ML-r2SCAN gives Ba₂Na₃LiY₂ZnSe₈ in Cmcm, no. 63 an electronic permittivity by r2SCAN of 5.26.